Estimates from a network trained on simulations for known or invented materials (not simulated directly).

Ba2LuNbSiO8 (Cc), neutral O vacancy
functional: ML-r²SCAN
change of the net moment by a vacancy: 0.006 μB

SrLa3Cr2Ru2O12 (No. 1), neutral O vacancy
functional: ML-r²SCAN
change of the net moment by a vacancy: -0.013 μB

Sr2MnS3 (Pmn21), neutral S vacancy
functional: ML-r2SCAN+rVV10
change of the net moment by a vacancy: -0.003 μB

Cu2Th3Te7 (No. 173), neutral Te vacancy
functional: ML-r²SCAN
change of the net moment by a vacancy: -0.001 μB